Compound, Space group, System, Theory, Remark, Result
"β-Al₀.₅In₀.₂₅Ga₁.₂₅O₃/β-Ga₁.₅Al₀.₅O₃ heterostructure, coherently strained to (010)-oriented β-AlIn₀.₂₅Ga₀.₇₅O₃", -, -, an ML model of a dielectric-dependent hybrid + SOC, this method failed a lab check, valence band discontinuity ΔEv (positive if higher in β-Al₀.₅In₀.₂₅Ga₁.₂₅O₃) 0.04 eV
TaF12Mg3, Pmmm, (010) surface, ML-r2SCAN meta-GGA, -, surface energy σ 0.44 J/m^2
SrZr0.5Ti0.5O3/AgTa0.5Nb0.5O3 on AgTa0.25Nb0.75O3(001), -, -, an ML model of a dielectric-dependent hybrid + SOC, this method failed a lab check, valence band discontinuity ΔEv (positive if higher in SrZr₀.₅Ti₀.₅O₃) -0.88 eV
Ga₁₅Si₁₇Se₆₈ glass, -, -, ML-r²SCAN+rVV10, a learned potential made the glass, energy of formation ΔEf -0.38 eV/atom
thoreaulite (SnTa₂O₆), -, tungsten dopant on a tantalum site (W_Ta), ML-DD-RSH-CAM, further charges may be stable, (0/+1) charge transition level above the VBM 1.83 eV
"HfO₂(010) (Pbca) with a PdCoO₂(011̄2) (R3̄m) overlayer, lattice match 3", -, -, ML-r²SCAN+rVV10, this method failed a lab check, separation work 1.87 J/m^2
(Al₂O₃)₀.₆₆₇(ZrO₂)₀.₂₆₇(TiO₂)₀.₀₆₇ glass, -, -, ML-r²SCAN with HSE06's shift, a learned potential made the glass; this method failed a lab check, predicted Tauc optical gap 4.62 eV
Mn(IO3)2, P21, interstitial O, ML-r²SCAN with HSE06 band edges, further charges may be stable, (0/+1) charge transition level above the VBM 1.04 eV
La2Pd4AuGa3, R3m, -, ML-r2SCAN meta-GGA, -, predicted bandgap energy 0.00 eV
Na(110) deposited on tungsten carbide-structured MoC(101̄0), -, -, ML-r²SCAN+rVV10, this method failed a lab check, ideal work of separation (W_sep) 1.64 J/m^2
ScNi₂Ga contact to GaP(110), -, -, ML-r2SCAN meta-GGA, -, interface energy E_int 0.13 J/m^2
(101̄0) Sc₂WO₆ surface, "P321, #150", -, ML-r2SCAN meta-GGA, -, surface energy σ 1.21 J/m^2